Estimated by a model fitted to DFT

formula  theory  ideal work of separation (W_sep) [J/m2]
R-3m Ti8C5(01-12) on top of Immm V3B4(001)  ML-estimated r2SCAN+rVV10  6.03